Approximate values from a learned model for materials that may not exist (not first-principles results)

| Formula | Theory | Remark | ΔE$_f$ [eV/atom] |
|---|---|---|---|
| amorphous 75.1HfO$_2$-9.2P$_2$O$_5$-6.4Al$_2$O$_3$-9.2SiO$_2$ (mol%) | ML-r²SCAN+rVV10 | a learned potential made the glass | -3.39 |
| amorphous In$_{20}$Ge$_{11}$Te$_{52}$Se$_{17}$ | ML-r²SCAN+rVV10 | a learned potential made the glass | -0.18 |
| amorphous P$_{17}$Se$_{83}$ | ML-r²SCAN+rVV10 | a learned potential made the glass | 0.06 |
| amorphous Fe$_{52}$B$_{17}$Al$_{20}$Mn$_{11}$ | ML-r²SCAN | a learned potential made the glass | -0.04 |
| amorphous As$_{45}$Sb$_{13}$Te$_{42}$ | ML-r²SCAN+rVV10 | a learned potential made the glass | 0.10 |
| amorphous 76GeO$_2$-24SnO$_2$ (mol%) | ML-r²SCAN+rVV10 | a learned potential made the glass | -1.68 |
| amorphous 83.5Ta$_2$O$_5$-16.5ZrO$_2$ (mol%) | ML-r²SCAN+rVV10 | a learned potential made the glass | -3.08 |
| amorphous 91.3BaO-8.7Al$_2$O$_3$ (mol%) | ML-r²SCAN+rVV10 | a learned potential made the glass | -2.94 |
| amorphous Si$_{92}$B$_8$ | ML-r²SCAN | a learned potential made the glass | 0.26 |
| amorphous 78.6Ta$_2$O$_5$-21.4GeO$_2$ (mol%) | ML-r²SCAN+rVV10 | a learned potential made the glass | -2.89 |
| amorphous B56Al23Y21 oxide | ML-r²SCAN+rVV10 | a learned potential made the glass | -3.01 |
| amorphous 93HfO$_2$-7TeO$_2$ (mol%) | ML-r²SCAN+rVV10 | a learned potential made the glass | -3.56 |
| amorphous Ge$_{25}$S$_{61}$Te$_{14}$ | ML-r²SCAN+rVV10 | a learned potential made the glass | -0.18 |
| amorphous H$_{39}$Co$_{49}$Al$_{12}$ (ρ = 1.887 g/cm³) | ML-r²SCAN+rVV10 | a learned potential made the glass | 0.11 |
| amorphous Si$_{0.53}$B$_{0.47}$O$_{0.706}$N$_{0.706}$ | ML-r²SCAN+rVV10 | a learned potential made the glass | -1.79 |
| amorphous Si22Sb6As6Se66 | ML-r²SCAN+rVV10 | a learned potential made the glass | -0.30 |
| amorphous Cu45Si42Ti13 oxide | ML-r²SCAN+rVV10 | a learned potential made the glass | -2.41 |
| amorphous 37HfO$_2$-35WO$_3$-28SrO (mol%) | ML-r²SCAN+rVV10 | a learned potential made the glass | -3.06 |
| amorphous Al44B44Co12 oxide | ML-r²SCAN+rVV10 | a learned potential made the glass | -2.75 |
| amorphous Zn$_{92}$N$_8$ (ρ = 2.399 g/cm³) | ML-r²SCAN+rVV10 | a learned potential made the glass | 0.13 |
| amorphous Si$_{83}$H$_8$N$_5$O$_4$ (ρ = 2.115 g/cm³) | ML-r²SCAN+rVV10 | a learned potential made the glass | -0.01 |
| amorphous 57SnO$_2$-35.5HfO$_2$-7.5Ta$_2$O$_5$ (mol%) | ML-r²SCAN+rVV10 | a learned potential made the glass | -2.56 |
| amorphous 30.3B$_2$O$_3$-48.5SiO$_2$-21.2Y$_2$O$_3$ (mol%) | ML-r²SCAN+rVV10 | a learned potential made the glass | -3.08 |
| amorphous 50.5Al$_2$O$_3$-20.7Ga$_2$O$_3$-19.8PbO-9Ta$_2$O$_5$ (mol%) | ML-r²SCAN+rVV10 | a learned potential made the glass | -2.77 |